Estimates for ideal, clean interfaces

ML-r2SCAN+rVV10 predicts that K2SnCl6 (110) [Fm-3m]/InS (100) [Pnnm] has a work of separation per unit area of 0.13 J/m^2. ML-r2SCAN+rVV10 predicts that Ir2P (110) [Fm-3m]/YGe (010) [Cmcm] has a work of separation per unit area of 3.37 J/m^2.